The following values are all machine-learning estimates of the named functional's results, rather than calculations or measurements. Some random noise has been added.

Checked the ML-estimated r2SCAN work of separation for La2SiO5(-101) (X1 oxyorthosilicate structure) covered first with Cl at an areal density of 2.8 nm^-2 and then with W(110) (remark: not checked against measurements) and got 0.1 J/m².
For a system consisting of Li substituting for Mg directly beside Na occupying one Mg site in rock-salt MgO, the ML-estimated HSE06 neutral-pair binding energy (positive when the pair is more stable than its separate neutral parts) is 0.16 eV.
When interstitial Mn at the junction of amorphous Ta0.9Nb0.1O2.5 and Si(001) (remark: an idealized interface; a learned potential made the glass) is treated with ML-estimated r2SCAN, the dopant segregation energy (best interface site relative to the semiconductor interior, negative if the interface is preferred) is -0.1 eV.
With exchange and correlation described by ML-estimated HSE06, the neutral-pair binding energy for the nearest-neighbour pair of Ti substituting for Al and Ni substituting for La in rhombohedral LaAlO3 is 1.14 eV.
We report the ML-estimated HSE06 neutral-state binding energy for a single Zr interstitial paired with the Au interstitial at nearest-neighbour distance in bulk 2H-WSe2 as 1.01 eV.
For reference, the ML-estimated HSE06 pair binding energy for a defect pair in CaF2 (Fm-3m) with substitutional Si on the F site next to one O atom in place of a host F atom (remark: all defects neutral) is 3.5 eV.
The solute segregation energy (energy with the dopant at its preferred interface site less that with it in the semiconductor) that ML-estimated r2SCAN assigns to the H_i defect at the Si(111) face beneath a layer of TiGe2 (C54) (remark: an idealized interface) is -1.1 eV.
With the ML-estimated HSE06 functional, the defect-pair binding energy (all species neutral, positive for attraction) for the nearest-neighbour pair of Au occupying one Ge site and As on a host lattice site in Ge (Fd-3m) works out to about 1.01 eV.
Based on ML-estimated r2SCAN, the segregation energy (minimum dopant energy over interface sites minus its energy within the semiconductor) for YSn3 on Ge(001) with an extra Na atom between lattice sites at the interface (remark: an idealized interface) is estimated at -1.07 eV.
For the nearest-neighbour pair of the Hf interstitial and a single Br atom replacing P in GaP (F-43m) (remark: all defects neutral), the binding energy at the ML-estimated HSE06 level of theory is 0.0 eV.
ML-estimated r2SCAN interfacial work of separation for an interface holding 1.2e15 P atoms per square centimetre between Sr(111) and Al-ended Ti2AlC(0001) (211 MAX structure) (remark: not checked against measurements): about 1.26 J/m2.
Method: ML-estimated HSE06; property: neutral binding energy (referenced to the two isolated neutral defects, positive if pairing is favoured); structure: rutile GeO2 containing the Li_i defect and Sb on the Ge sublattice as nearest neighbours; value: about 0.5 eV.
The ML-estimated HSE06 value of the neutral complex binding energy for SiGe (F-43m) containing Al at an interstitial site and La on the Ge sublattice as nearest neighbours is 2.5 eV.
